Machine-learning estimates, not calculations

{"formula": "Fm-3m DyH2(111) on P63/mmc SrCuAs(0001)", "xc": "ML-predicted r²SCAN+rVV10", "remark": "this method failed a lab check: work of separation", "work of separation [J/m²]": 0.77}